Estimates, from a fitted model

Columns: ML-estimated formation enthalpy [eV per atom]; ML-estimated modulus of rigidity [GPa]
Mg(AlF$_{4}$)$_{2}$ is -3.88 58
SBa$_{2}$O$_{5}$ is -2.69 25.5
Ti2.9Si0.1N1.29 is -1.31 113
tetragonal AsNO (I$\bar{4}$2d, tetragonal) is -0.46 28.5
cesium neodymium chloride (Cs$_{10}$Nd$_{3}$Cl$_{19}$) is -2.44 7.3
hafnium iron nitride (Hf$_{6}$Fe$_{2}$N$_{5}$) is -1.44 123
copper titanium oxide (CuTiO$_{3}$) is -2.30 51
K2Nd2ZrF12 is -4.00 25.8
chromium hydride (CrH$_{3}$) is 0.09 62
cesium niobium iron oxide (CsNbFe$_{2}$O$_{6}$) is -2.22 38.7
iron iridium silicide (Fe$_{0.85}$Ir$_{0.15}$Si$_{2.33}$) is -0.33 115
Cs2MoSe4 is -0.95 5.7
CuLi2Se2 is -0.88 17.9
rhombohedral europium bromide (EuBr$_{3}$) (R$\bar{3}$, rhombohedral) is -2.01 9.8
magnesium germanide (Mg$_{3}$Ge) is -0.22 29.1
intermetallic RhTl is -0.06 33.8